Provenance: each value below was estimated by a machine-learned model emulating the named method, and none was calculated or measured. Some random noise has been added.

Turning to a single W interstitial at the Si(001) face beneath a layer of YNi (remark: an idealized interface), the ML-estimated r2SCAN dopant segregation energy amounts to -2.3 eV.
If you need the pair dissociation energy (energy needed to split the neutral pair into isolated neutral defects) for interstitial Au taken up by an empty N lattice site in orthorhombic Si2N2O, ML-estimated HSE06 gives about 3.95 eV.
The ML-estimated HSE06 data give the binding energy (separated minus paired, all defects neutral) for SiGe, ordered as zinc blende (the real alloy is random) containing Sc substituting for Ge and Sb on the Si sublattice as nearest neighbours as about 1.80 eV.
For the binding energy (separated minus paired, all defects neutral) of a complex of the Bi-on-O substitution and B at an interstitial site at nearest-neighbour separation in monoclinic ZrO2, ML-estimated HSE06 yields 1.37 eV.
Estimated pair dissociation energy (energy needed to split the neutral pair into isolated neutral defects) for SiGe, ordered as zinc blende (the real alloy is random) with interstitial Zr sitting right next to the Pt interstitial (ML-estimated HSE06): about 1.2 eV.
With exchange and correlation described by ML-estimated r2SCAN, the interfacial work of separation (both surfaces relaxed, impurity retained by the one that binds it more strongly) for Sn(100) on Nb2O5(111) (B-type pentoxide structure) with Si at 9.9 atoms per nm² between them (remark: not checked against measurements) is 0.92 J/m2.
Applied to the Sn_Ge substitutional defect at the junction of Mo3Si and Ge(001) (remark: an idealized interface), ML-estimated r2SCAN gives the segregation energy (energy change on moving the dopant from inside the semiconductor to its most stable interface site) as about -0.3 eV.
[ML-estimated r2SCAN] The relaxed film-substrate work of separation for Cu(111) on B-ended rhenium diboride-type ReB2(0001) with 9.8 atoms of Cl per square nanometre between them (remark: not checked against measurements) is 0.6 J/m2.
In ML-estimated r2SCAN+rVV10, the interfacial work of separation (both surfaces relaxed, impurity retained by the one that binds it more strongly) associated with W(110)/TaN-ended tungsten carbide-type TaN(10-11) with Ti at an areal density of 12.2 nm^-2 between film and substrate (remark: this method has passed no lab check, and failed one on pairs that react) is 4.8 J/m².
Note that the ML-estimated HSE06 binding energy (cost of moving the two defects far apart, all species neutral) for monolayer MoS2 containing the Mo adatom and a single vanadium adatom as nearest neighbours is 2.6 eV.
Question: For Cr(110) bonded to Co2Si-type Ni2Si(100) with 1.1e15 O atoms per square centimetre in between (remark: not checked against measurements), what is the work of separation in ML-estimated r2SCAN? Answer: 1.21 J/m².
Turning to one Pd atom in an interstitial position added to a single AsV defect in germanium (remark: all defects neutral), the ML-estimated HSE06 interstitial-to-cluster binding energy amounts to 2.9 eV.
[ML-estimated r2SCAN] The interface segregation energy (lowest-energy interface site minus semiconductor bulk site) for Sb substituting for Si at the interface of LaRh3 on Si(111) (remark: an idealized interface) is -1.0 eV.
For the complex binding energy (sum of the two neutral formation energies minus that of the neutral pair) for In2O3 (Ia-3) containing an extra Fe atom between lattice sites and Cr substituting for In as nearest neighbours, the ML-estimated HSE06 value is 1.0 eV.
With the ML-estimated HSE06 functional, the interstitial-to-cluster binding energy for interstitial Ta added to a complex of one vacancy and two Be on adjoining lattice sites in germanium (remark: all defects neutral) works out to about 3.3 eV.
If you need the relaxed work of separation (impurity left on the energetically preferred surface) for Cu(001) deposited over 4.3 atoms of S per square nanometre on TaB(111) (CrB structure) (remark: this method has passed no lab check, and failed one on pairs that react), ML-estimated r2SCAN+rVV10 gives 1.6 J/m².
